Formula & Symmetry & Case & Theory & Activation energy for migration [eV] \\
\hline
Ca$_{3}$MgSnTe$_{5}$ & P3m1 & interstitial Ca ($\mathrm{Ca_{i}}$) diffusion, ion charge: 1, path: the easiest & ML-r2SCAN on a learned potential's paths & 0.8 \\
Cr2Ni9Ir & P-1 & Cr migration by the vacancy mechanism, path: the easiest & ML-r2SCAN on a learned potential's paths & 1.7 \\
Ga2Pd & I4/mmm & Ga migration by the vacancy mechanism, path: the easiest & ML-r2SCAN on a learned potential's paths & 0.3 \\
NaInSn$_{2}$ & P2$_{1}$2$_{1}$2$_{1}$ & Na vacancy hopping, ion charge: -2, path: the easiest & ML-r2SCAN+rVV10 on a learned potential's paths & 0.5 \\